# Neural-network predictions for materials that may not exist

| Formula | Space group | System | Method | Remark | Result |
|---|---|---|---|---|---|
| Zn3AgLa8 | P4/mmm | - | ML-r2SCAN | - | plasma frequency ωp 3.07 eV |
| Hf7Rh2B11 | P-3m1 | (10-10) surface | ML-r2SCAN | - | surface formation energy 2.86 J m⁻² |
| Ga(010)/Li2SiO3(100) interface | - | - | ML-r²SCAN+rVV10 | this method failed a lab check | W_sep 0.29 J m⁻² |
| amorphous Mo79Si21 oxynitride with 43% N | - | - | ML-r2SCAN | a learned potential made the glass | total dielectric constant (electronic + ionic) 17.8 |
| NiIn2Si | P222 | - | ML-r2SCAN | - | estimated VBM–CBM gap 0.00 eV |
| MgInN | Cmcm | neutral N vacancy, N-rich | ML-r²SCAN+rVV10 | - | formation energy E_f 1.36 eV |
| Nb3ZrO6 | Cm | - | ML-r2SCAN | - | elastic shear modulus 79 GPa |
| Cd2CaTl3F9 | P-3m1 | - | ML-HSE06 | - | estimated VBM–CBM gap 5.34 eV |
| PbSnO3/CaZrO3 on GdScO3(001) | - | - | an ML model of a dielectric-dependent hybrid+SOC | this method failed a lab check | band offset VBM(PbSnO3) − VBM(CaZrO3) 0.90 eV |
| Ag2MgP2S6 | C2/c | (010) surface | ML-RPBE | - | adsorption energy of OH calculated with the RPBE functional 0.77 eV |
| FeAg2GeTe2Se2 | Fmm2 | vacant selenium site, at the allowed chemical potentials that minimize its formation energy | ML-r²SCAN+rVV10 with HSE06 band edges | further charges may be stable | midgap formation energy 1.40 eV |
| Au3Ti on a-HfO2, with 4.5 O/nm² at the interface | - | - | ML-r2SCAN | a learned potential made the glass | work of adhesion Wad for rigid separation 3.69 J m⁻² |
| I41/amd Sn(110) on Amm2 KNbO3(100) | - | - | ML-r²SCAN+rVV10 with HSE06 band edges | this method failed a lab check | Schottky barrier height for electrons 0.06 eV |
| NbCr2 on Si(110) | - | - | ML-r2SCAN | - | interface energy 0.40 J m⁻² |
| ScLaSe3 | Pnma | - | ML-HSE06 | - | estimated VBM–CBM gap 1.46 eV |
| NbTaCu6Se8 | F-43m | vanadium substitutional on niobium | ML-HSE06 | further charges may be stable | (+/0) donor level above the valence band 0.01 eV |